These calculated values have been blurred a little, so none is exact.

For P for Si in plane 5 (site 1, with 4 Si as neighbours) at a contact of amorphous Hf0.50Si0.50 on Si, sample 2, the approximate HSE06 with spin–orbit coupling electron barrier height shift is about -0.62 eV.
Modelling sample 1 of the contact of amorphous Pt0.50Si0.50 on silicon with Si replaced by As at plane 1, site 1 (4 Si neighbours) with approximate HSE06 (VASP, unrelaxed), one finds that the electron barrier height shift is about -0.3 eV.
As for sample 4 of the contact of amorphous Ti0.33Si0.67 on silicon with Si replaced by B at plane 3, site 4 (4 Si neighbours), the electron barrier height shift with approximate HSE06 with spin–orbit coupling comes out at about 0.82 eV.
Result for wide sample 3 of an amorphous Ti0.50(Si,Ge)0.50 contact on Si0.5Ge0.5 with S in place of Si at site 3 of atomic layer 1 (neighboring atoms: 2 Ti, 2 Ge and 1 Si), approximate HSE06 with spin–orbit coupling level, electron barrier height shift: about -0.1 eV.
The approximate r2SCAN (Ansatz, on VASP's structure, k points: 3, spin orbit: False) result for the electron barrier height shift of Sb substituting for Si in the amorphous Ti0.50(Si,Ge)0.50 contact film on Si0.5Ge0.5 (site 22 with 7 Ti, 1 Ge and 1 Si neighbors, wide sample 4) is about 0.1 eV.
Using approximate HSE06 (VASP, unrelaxed, k points: 2, spin: True), we find that the electron barrier height shift for P for Si in plane 1 (site 1, with 2 Ge and 2 Si as neighbours) at a contact of amorphous Ti0.33(Si,Ge)0.67 on Si0.5Ge0.5, sample 2 is -0.5 eV.
Note that the approximate r2SCAN (VASP, relaxed) electron barrier height shift for the S-doped a-Ti0.50Si0.50/Si contact (wide-cell sample 9, dopant on Si site 1 in plane 4, with 4 Si neighbors) is about -0.36 eV.
Within approximate HSE06 (Ansatz, unrelaxed, k points: 2), the electron barrier height shift for a-Ti0.33(Si,Ge)0.67/Si0.5Ge0.5 contact sample 2 with Ga incorporated on Ge site 3 (layer 1, neighbouring atoms: 1 Ti, 2 Ge, 1 Si) comes to 0.22 eV.
What does approximate r2SCAN (Ansatz, on VASP's structure, k points: 4) give for the electron barrier height shift of the Se-on-Ge defect in atomic layer 3 (site 3, next to 3 Ge and 1 Si atoms) of the Si0.5Ge0.5/amorphous Ti0.62(Si,Ge)0.38 junction, sample 4? -0.34 eV.
If you need the electron barrier height shift for Ga for Si in plane 4 (site 4, with 4 Si as neighbours) at a contact of amorphous Ti0.33Si0.67 on Si, sample 1, approximate HSE06 with spin–orbit coupling gives about 0.7 eV.
The electron barrier height shift for sample 3 of the contact of amorphous Mo0.33Si0.67 on silicon with Si replaced by Sn at plane 4, site 1 (4 Si neighbours), according to approximate HSE06 with spin–orbit coupling, is -0.14 eV.
System: the Al-doped a-Ti0.50(Si,Ge)0.50/Si0.5Ge0.5 junction (dopant in place of Ge at film site 1, adjacent to 5 Ti and 1 Ge, sample 13); functional: approximate HSE06 with spin–orbit coupling; electron barrier height shift: about -0.2 eV.
